Approximate values from a learned model for known or invented materials (not calculations).

ML-r²SCANh predicts that Na4ThZrSn2Mo4O20 (C2/c) has a predicted bandgap of 2.37 eV. ML-DFT (r2SCAN) gives melt-quenched amorphous iron-cobalt-phosphorus (61 at.% Fe, 25 at.% Co and 14 at.% P) (remark: a learned potential made the glass) a gravimetric density of 7.57 g cm⁻³. ML-DFT (r2SCAN) predicts that Li3BN2 (lithium boron nitride) (P2_1/c) (T/K = 300) has a lattice thermal conductivity without isotope scattering of 3.3 W/(m K). ML-r²SCAN+rVV10 gives ThTe(110)/cubic GaN(110) (remark: this method failed a lab check) a work of interfacial separation of 2.01 J m⁻². ML-DFT (r2SCAN) predicts that the (010) surface of Ca3Al2O6 (Pc) has an ionization energy of 5.35 eV. ML-DFT (r2SCAN) predicts that tungsten in tantalum at 700 K has a free energy change per solute atom on segregation from the bulk to grain boundaries of -0.13 eV. ML-DFT (r2SCAN) predicts that the (101) surface of Sc2SnO (I41/amd) has a vacuum work function of 3.41 eV. ML-DFT (r2SCAN) predicts that Be15MoO16 (Cm) has a hole effective mass mp* of 11.3 m_0. ML-DFT (r2SCAN) gives Cu6SnGe (P-6m2) a modulus of rigidity (G) of 45.7 GPa. an ML model of the study of adsorption in HSE06 (starting from r²SCAN's structures) gives the (31-1) facet of Sb2OSe2 (C2/m) a hydrogen adsorption energy calculated with the HSE06 hybrid functional of 0.83 eV. ML-r²SCAN+U predicts that SnTi(TeO4)2 (C2/m) has a hole effective mass mp* of 1.87 m_0. ML-r²SCAN+rVV10 predicts that glassy Nb-Al-Si-O (cation ratio Nb:Al:Si = 50:27:23) (remark: a learned potential made the glass) has a Young modulus of 73 GPa.